Machine-learning estimates, not calculations

[ML-estimated hybrid DFT (HSE06)] α-quartz SiO₂ (P3₂21), N-vacancy pair (N(O)–Vac(Si)): complex binding energy for (N(O)-Vac(Si))⁻³ from N(O)⁻¹ + Vac(Si)⁻² (energy cost of separating the pair) = 1.03 eV
[ML-hybrid DFT (HSE06)] monoclinic ZrO2 (P21/c), Sn on Zr's site next to Y on Zr's site: complex binding energy for (Sn(Zr)-Y(Zr))⁻¹ from Sn(Zr)⁰ + Y(Zr)⁻¹ (energy cost of separating the pair) = 0.11 eV
[estimated hybrid DFT (HSE06)] alpha-Al₂O₃ (R-3c), Cl-Ge pair (Cl(O)–Ge(Al)): complex binding energy for Fermi level at the valence band maximum (energy cost of separating the pair) = -0.36 eV
[ML-estimated hybrid DFT (HSE06)] wurtzite ZnO (P63mc), F on O's site next to Te on O's site: complex binding energy for (F(O)-Te(O))⁺¹ from F(O)⁺¹ + Te(O)⁰ (energy cost of separating the pair) = 0.19 eV
[ML-estimated hybrid DFT (HSE06)] beta-Si₃N₄, C-I pair (C(N)–I(N)): complex binding energy for (C(N)-I(N))⁺³ from C(N)⁺¹ + I(N)⁺² (energy cost of separating the pair) = -0.49 eV
[surrogate hybrid DFT (HSE06)] wurtzite GaN (P63mc), interstitial Na next to interstitial O: complex binding energy for (Naᵢ-Oᵢ)⁻¹ from Naᵢ⁺¹ + Oᵢ⁻² (energy cost of separating the pair) = 1.39 eV
[estimated hybrid DFT (HSE06)] alpha-quartz GeO₂ (P3₁21), In-N pair (In(Ge)–Nᵢ): complex binding energy for Fermi level at the host's own trapped hole's level (energy cost of separating the pair) = 0.78 eV
[ML-predicted hybrid DFT (HSE06)] 4H-SiC, Au-Sb pair (Au(C)–Sb(C)): complex binding energy for (Au(C)-Sb(C))⁰ from Au(C)⁻¹ + Sb(C)⁺¹ (energy cost of separating the pair) = 0.86 eV
[ML-hybrid DFT (HSE06)] tetragonal SnO, N-F pair (N(O)–Fᵢ): complex binding energy for (N(O)-Fᵢ)⁰ from N(O)⁻¹ + Fᵢ⁺¹ (energy cost of separating the pair) = 0.8 eV
[ML-predicted hybrid DFT (HSE06)] cubic In₂O₃, Ca-K pair (Ca(In)–Kᵢ): complex binding energy for (Ca(In)-Kᵢ)⁰ from Ca(In)⁻¹ + Kᵢ⁺¹ (energy cost of separating the pair) = 0.59 eV
[ML-hybrid DFT (HSE06)] Ge-I, S-Y pair (S(Ge)–Y(Ge)): complex binding energy for (S(Ge)-Y(Ge))⁺¹ from S(Ge)⁺² + Y(Ge)⁻¹ (energy cost of separating the pair) = 1.57 eV
[ML-hybrid DFT (HSE06)] β-Ga2O3 (C2/m), Te on O's site next to interstitial O: complex binding energy for (Te(O)-Oᵢ)⁰ from Te(O)⁰ + Oᵢ⁰ (energy cost of separating the pair) = 0.62 eV
[ML-estimated hybrid DFT (HSE06)] HfO₂ (Pca2₁), Sc-Si pair (Sc(Hf)–Si(Hf)): complex binding energy for (Sc(Hf)-Si(Hf))⁰ from Sc(Hf)⁻¹ + Si(Hf)⁺¹ (energy cost of separating the pair) = 0.35 eV
[ML-estimated hybrid DFT (HSE06)] diamond cubic Si (Fd-3m), C-Pd pair (C(Si)–Pd(Si)): complex binding energy for (C(Si)-Pd(Si))⁻¹ from C(Si)⁰ + Pd(Si)⁻¹ (energy cost of separating the pair) = 0.52 eV
[surrogate hybrid DFT (HSE06)] zinc-blende GaAs, Li-Li pair (Liᵢ–Liᵢ): complex binding energy for neutral defects (energy cost of separating the pair) = -0.12 eV
[ML-hybrid DFT (HSE06)] B1 MgO, Al-F pair (Al(Mg)–Fᵢ): complex binding energy for (Al(Mg)-Fᵢ)⁰ from Al(Mg)⁺¹ + Fᵢ⁻¹ (energy cost of separating the pair) = 0.61 eV